Values estimated by a neural network for known or invented materials.

## Be$_2$GaPN$_4$ (#62)
ML-r2SCAN results
electron polaron binding: 109 meV

## X1-lutetium orthosilicate
ML-r2SCAN results
electron polaron binding: 137 meV

## Ba$_7$Hf(BO$_3$)$_6$ (#148)
ML-r2SCAN results
electron polaron binding: 186 meV

## C$_{16}$H$_{26}$Cu$_2$N$_4$O$_{12}$ (#2)
ML-r2SCAN results
electron polaron binding: 203 meV

## V$_2$PdWSe$_2$O$_{16}$ (#12)
ML-r²SCAN+rVV10 and r²SCAN results
electron polaron binding: 170 meV

## Bi$_{10}$O$_{12}$(SO$_4$)$_3$ (#5)
ML-r2SCAN results
electron polaron binding: 152 meV

## Ag2Ga2O3S (C2)
ML-r²SCAN+rVV10 and r²SCAN results
electron polaron binding: 37 meV

## IrAs$_3$O$_9$ (#2)
ML-r2SCAN results
electron polaron binding: 108 meV

## RbAgZnSe$_2$ (#67)
ML-r²SCAN+rVV10 and r²SCAN results
electron polaron binding: 25 meV

## Ce$_2$As$_2$Se (#164)
ML-r2SCAN results
electron polaron binding: 56 meV

## CaMg$_2$ZnC$_4$O$_{12}$ (#2)
ML-r2SCAN results
electron polaron binding: 278 meV